Surrogate-model predictions

## F-43m CuI(110) on Pnnm FeSe2(010)
ML-r²SCAN+rVV10 results
work of separation: 0.38 J/m²

## CaCO$_3$(0001)/LiZnN(110) junction
ML-r²SCAN+rVV10 results
work of separation: 0.76 J/m²

## HfH$_2$(112)/PdCoO$_2$(01-15) junction
ML-r²SCAN+rVV10 results
work of separation: 3.73 J/m²

## MgB$_2$(0001)/IrP$_3$(110) junction
ML-r²SCAN+rVV10 results
remark: this method failed a lab check: work of separation
work of separation: 2.71 J/m²

## Y$_3$TaO$_7$(100)/La$_2$Zr$_2$O$_7$(110) junction
ML-r²SCAN+rVV10 results
work of separation: 2.49 J/m²

## LaH$_2$(110)/Fe(111) junction
ML-r²SCAN+rVV10 results
work of separation: 1.97 J/m²

## CuAu(110)/Co$_2$Al$_9$(001) junction
ML-r²SCAN+rVV10 results
work of separation: 3.21 J/m²

## LuRh$_2$(111)/InSb(111)A junction
ML-r²SCAN+rVV10 results
remark: this method failed a lab check: work of separation
work of separation: 2.43 J/m²

## Cmcm NbB(111) on Cmcm TiSi2(010)
ML-r²SCAN+rVV10 results
work of separation: 4.45 J/m²

## GaS(0001)/KCl(110) junction
ML-r²SCAN+rVV10 results
work of separation: 0.21 J/m²

## TiSi$_2$(111) [Fddd]/FePd(001) junction
ML-r²SCAN+rVV10 results
work of separation: 4.35 J/m²

## CaCl$_2$(100)/MgSiAs$_2$(001) junction
ML-r²SCAN+rVV10 results
work of separation: 0.64 J/m²

## LaPt$_2$(111)/SrCl$_2$(111) junction
ML-r²SCAN+rVV10 results
remark: this method failed a lab check: work of separation
work of separation: 0.33 J/m²

## CoGa(110)/Ni$_3$S$_2$(10-11) junction
ML-r²SCAN+rVV10 results
work of separation: 1.97 J/m²

## Fm-3m ThN(111) on Fm-3m YB12(111)
ML-r²SCAN+rVV10 results
work of separation: 4.93 J/m²

## As$_2$S$_3$(010)/cubic GeTe(111) junction
ML-r²SCAN+rVV10 results
work of separation: 0.31 J/m²

## TaSb$_2$(20-1)/Nb$_3$Te$_4$(10-10) junction
ML-r²SCAN+rVV10 results
work of separation: 1.35 J/m²

## Tc(10-11)/PdCoO$_2$(01-12) junction
ML-r²SCAN+rVV10 results
work of separation: 3.56 J/m²

## Fm-3m Th(110) on Fm-3m Ir(111)
ML-r²SCAN+rVV10 results
work of separation: 4.71 J/m²

## Cr(110) on TiC(001) (rock salt structure)
ML-r²SCAN+rVV10 results
remark: this method has passed no lab check, and failed one on pairs that react
work of separation: 3.48 J/m²

## Pt$_2$Si(101)/LaSb(100) junction
ML-r²SCAN+rVV10 results
work of separation: 1.97 J/m²

## Ti$_3$AlN(110)/InP(100) junction
ML-r²SCAN+rVV10 results
remark: this method failed a lab check: work of separation
work of separation: 3.65 J/m²

## Pa(110)/NbGe$_2$(0001) junction
ML-r²SCAN+rVV10 results
work of separation: 3.43 J/m²

## I4/mcm Mo2B(001) on Pca21 CoAsS(100)
ML-r²SCAN+rVV10 results
remark: this method failed a lab check: work of separation
work of separation: 3.62 J/m²